Properties predicted by machine learning for real and hypothetical materials (not first-principles results).

Calculations on a neutral Ni vacancy in orthorhombic La3Ni2Fe2Si4 [#71] (Ni-rich) with ML-r2SCAN meta-GGA yield an energy of formation of 1.54 eV.